Neural-network predictions for materials that may not exist:

[ML-r2SCAN+rVV10] hexagonal LuCdPSe [P6_3mc], (21-31) face: ionization potential (IP) = 5.21 eV
[ML-r2SCAN+U] monoclinic Na4Li4Cd3Cu3F20 [C2/m], (11-2) face: ionization potential (IP) = 6.78 eV
[ML-DFT (r2SCAN)] orthorhombic LiTiP3O5F28 [Cmc2_1], (010) face: ionization potential (IP) = 9.78 eV
[ML-DFT (r2SCAN)] Ca2TcO4 [P4/n], (001) surface: ionization potential (IP) = 3.40 eV
[ML-DFT (r2SCAN)] InGaAs2 [R3m], (11-20) surface: ionization potential (IP) = 5.09 eV
[ML-DFT (r2SCAN)] cubic beryllium hafnium oxide (Be2Hf7O16) [Fm-3m], (111) face: ionization potential (IP) = 6.92 eV
[ML-r2SCAN+D4] orthorhombic GeOS [P2_12_12_1], (001) face: ionization potential (IP) = 7.09 eV
[ML-DFT (r2SCAN)] tetragonal CaLa2Co2CeO8 [P4/mmm], (103) face: ionization potential (IP) = 4.24 eV
[ML-DFT (r2SCAN)] orthorhombic cesium dysprosium cadmium selenide (CsDyCdSe3) [Cmcm], (331) face (remark: 4f levels left out): ionization potential (IP) = 4.85 eV
[ML-r2SCAN+U] orthorhombic copper arsenate [Cmce], (131) face: ionization potential (IP) = 7.19 eV
[ML-DFT (r2SCAN)] tetragonal zirconium tin oxide (Zr6Sn7O26) [P-42_1m], (001) face: ionization potential (IP) = 6.90 eV
[ML-r2SCAN+rVV10] Mg2InSbTe2 [R3m], (01-12) surface: ionization potential (IP) = 5.27 eV
[ML-DFT (r2SCAN)] hexagonal tetrapotassium pyrophosphate [P6_3/mmc], (10-13) face: ionization potential (IP) = 4.13 eV
[ML-DFT (r2SCAN)] monoclinic Ba3B19P7 [C2], (103) face: ionization potential (IP) = 4.16 eV
[ML-DFT (r2SCAN)] Si3Te4S2 [P-4m2], (001) surface: ionization potential (IP) = 5.09 eV
[ML-DFT (r2SCAN)] monoclinic lanthanum zirconate [C2/m], (30-1) face: ionization potential (IP) = 5.92 eV
[ML-r2SCAN+rVV10] cubic thulium copper antimonide (Tm3Cu3Sb4) [I-43d], (611) face (remark: 4f levels left out): ionization potential (IP) = 4.38 eV
[ML-DFT (r2SCAN)] La14Zr12O45 [C2/c], (010) surface: ionization potential (IP) = 5.42 eV
[ML-r2SCAN+U+rVV10] γ-copper pyrovanadate, (001) face: ionization potential (IP) = 7.51 eV
[ML-DFT (r2SCAN)] tetragonal Na2CaAl2O2N2 [P4_2/m], (001) face: ionization potential (IP) = 2.52 eV
[ML-r2SCAN+rVV10] orthorhombic ordered Ga5P3Se1.5S1.5 [Pnma], (210) face: ionization potential (IP) = 5.91 eV
[ML-DFT (r2SCAN)] orthorhombic cesium sodium nickel phosphide (CsNa2NiP13) [Cmc2_1], (110) face: ionization potential (IP) = 4.16 eV
[ML-r2SCAN+U+rVV10] rhombohedral potassium manganese vanadium oxide (KMnVO4) [R-3], (11-20) face: ionization potential (IP) = 5.51 eV
[ML-DFT (r2SCAN)] trigonal ordered KSr0.5Ca0.5NbO4 [P-3m1], (01-11) face: ionization potential (IP) = 5.08 eV